cubic La3Mn3Te4 (I-43d) | ML-r2SCAN+rVV10 | ω_p: 1.32 eV